1. Hg2VSb (I4/mmm): ML-r²SCAN+rVV10 E_coh 2.3 eV atom⁻¹